TiFe₃ (P4/nmm) / ML-r2SCAN meta-GGA / plasma frequency ω_p 4.14 eV